Estimates for ideal, clean interfaces

compound  theory  remark  work of separation [J/m²]
Cmcm YGe(111) on P42/mnm MgSb2O6(101)  estimated r2SCAN+rVV10  this method failed a lab check: work of separation  2.29
film of Si(111) (Fd-3m) on KBr(100) (Fm-3m)  estimated r2SCAN+rVV10  -  0.41
F-43m CuI(110) on Pnma GeS(001)  estimated r2SCAN+rVV10  -  0.27
film of NdCd(110) (Pm-3m) on Co2FeAl(110) (Fm-3m)  estimated r2SCAN+rVV10  -  3.13
film of Pd(100) (Fm-3m) on LaB6(111) (Pm-3m)  estimated r2SCAN+rVV10  -  2.99
film of AlB2(0001) (P6/mmm) on Ga2O3(10-11) (R-3c)  estimated r2SCAN+rVV10  this method failed a lab check: work of separation  2.56
film of Sb(01-15) (R-3m) on Ru5Si3(010) (Pbam)  estimated r2SCAN+rVV10  -  2.4
I4/mcm Hf2Si(001) on I4/m Ti4O5(001)  estimated r2SCAN+rVV10  -  3.3
P63/mmc NiSb(10-11) on Pnma BiF3(100)  estimated r2SCAN+rVV10  this method failed a lab check: work of separation  0.73
film of Ba2NF(01-12) (R-3m) on AlInP2(100) (P-4m2) [zincblende (110)]  estimated r2SCAN+rVV10  -  0.45
Zr(0001)/LaGaO3(120)  estimated r2SCAN+rVV10  this method failed a lab check: a work of adhesion's change between two substrates  2.94
film of Ru2B3(10-10) (P63/mmc) on ZnSnSb2(110) (I-42d)  estimated r2SCAN+rVV10  this method failed a lab check: work of separation  1.87